Q: What does ML-r2SCAN+rVV10 give for amorphous Li45Ti34Fe11P10 oxide (remark: a learned potential made the glass)?
A: The avg. CN of cations is 4.79.

Task: estimate the ML-r²SCAN result for K15Y4Ir2O34 (space group No. 123).
Answer: max. atomic moment 0.62 μB

Task: estimate the ML-r²SCAN result for a neutral Al vacancy in Sr3Al3TaSi2O14 (space group P321) (Al-rich).
Answer: Δμ_tot 0.96 μB

Q: What does ML-r²SCAN give for MnFeAg3Ge3F15 (space group No. 4)?
A: The band gap Eg neglecting spin-orbit coupling (r2SCAN) is 1.73 eV.

Task: estimate the ML-r²SCAN result for Sr6N3H2Br (space group No. 164).
Answer: in-plane (ab) hole effective mass 12.9 m₀

Task: estimate the ML-r2SCAN+U shifted to the HSE06 gap result for Sr3Lu2Fe3CuO10 (space group No. 65).
Answer: direct absorption coefficient at 589 nm 0.2 per μm

Task: estimate the ML-r²SCAN result for HfMgAuIn (space group No. 216).
Answer: real dielectric function ε1(633 nm) 4.1

Q: What does ML-r²SCAN give for ZrNi2Si (space group P63/mmc)?
A: The g(EF) is 0.708 per eV per atom.

Q: What does ML-r²SCAN give for Li2Pd9Pt10Au3 (space group No. 2)?
A: The bare intraband plasma frequency ħω_p is 4.08 eV.

Q: What does ML-r2SCAN+U shifted to the HSE06 gap give for MnZnNiP2O8 (space group C2)?
A: The direct absorption coefficient at 589 nm is 0.0 per μm.

Q: What does ML-r2SCAN+rVV10 give for Pnma TiSi(001) on Pnma BaCO3(001), fit 3?
A: The dipole-induced potential shift at the interface is 2.89 eV.

Q: What does ML-r2SCAN+rVV10 give for CaLa2GaAl (space group No. 123)?
A: The real dielectric function ε1(633 nm) is -4.3.

Q: What does ML-r2SCAN+rVV10 give for a neutral O vacancy in Rb2Sc2TeW3O16 (space group P-3m1) (O-rich)?
A: The Δμ_tot is 0.01 μB.

Q: What does ML-r²SCAN give for Ba2CoPdGe (space group P4/nmm)?
A: The S-wave velocity VS is 1.47 km/s.

Q: What does ML-r²SCAN give for Mg4Sb2O9 (space group No. 2)?
A: The F_vib(50 K) is 74.0 meV atom⁻¹.

Task: estimate the ML-r2SCAN+rVV10 result for R-3m PtTe(0001) on I4/mmm SnF4(001).
Answer: closest atomic contact across the interface 3.02 Å

Q: What does ML-r2SCAN+rVV10 give for La6SnS5 (space group C2/m)?
A: The Debye characteristic temperature is 298 K.

Q: What does ML-r2SCAN+rVV10 give for La2Ag4Sb3As (space group P4/m)?
A: The bulk modulus −V(∂P/∂V) is 77 GPa.

Q: What does ML-r²SCAN give for Mg3RhIr2Ge3 (space group P-62m)?
A: The solar absorptance αs (opaque) is 44.1 %.

Task: estimate the ML-r2SCAN+rVV10 and r2SCAN result for LiAlTeSe (space group No. 9).
Answer: E_bind of the hole polaron 40 meV

Task: estimate the ML-r²SCAN result for Mg2(BO3)(OH) (space group No. 4).
Answer: polaron binding energy for electrons 187 meV

Task: estimate the ML-r2SCAN+U result for Pr2NiSnGe2O10 (space group No. 2) (remark: 4f moments left out).
Answer: d ln M/d ln V 0.01

Task: estimate the ML-r2SCAN+rVV10 shifted to the HSE06 gap result for CdZnTeSe (space group No. 160).
Answer: long-wavelength refractive index 2.61

Task: estimate the ML-r²SCAN result for La4InN5 (space group No. 79) (at 300 K).
Answer: lattice thermal conductivity at a grain size of 100 nm 2.22 W/mK

Task: estimate the ML-r²SCAN result for Zr2AgAl (space group No. 123).
Answer: total DOS at the Fermi energy calculated with SOC 0.76 per eV per atom

Q: What does ML-r²SCAN give for SnMo (space group P4/nmm)?
A: The reflectance at a wavelength of 450 nm is 60.2 %.

Q: What does ML-r²SCAN give for DySnGe (space group Cmcm)?
A: The total DOS at the Fermi energy calculated with SOC is 0.400 per eV per atom.

Task: estimate the ML-r²SCAN result for Mg3ZnSi4P8 (space group No. 4).
Answer: ν of the strongest IR band 478 cm-1

Task: estimate the ML-DD-r2SCANH with spin-orbit coupling result for Hg2CdZnTe4 (space group No. 121).
Answer: difference between the lowest direct and fundamental band gaps (E_dir − Eg) in DD-r2SCANH 0.000 eV

Task: estimate the ML-r²SCAN result for Sc3Rh8Ag (space group R3m).
Answer: Debye sound velocity vD 3.12 km/s

Task: estimate the ML-r²SCAN result for K3PO4 (space group No. 173).
Answer: zero-point vibrational energy 65.9 meV atom⁻¹

Q: What does ML-r²SCAN give for Ti6PtAl (space group No. 200)?
A: The color coordinate L* is 83.5.